- Y7Mg7Zn2Ga2Ag12 in C222: ML-r2SCAN ⟨ε_2^inter⟩ (800–2500 nm) 40
- Y₅MnAlSb₆Ir₇ in Cm: ML-r2SCAN ⟨ε_2^inter⟩ (800–2500 nm) 21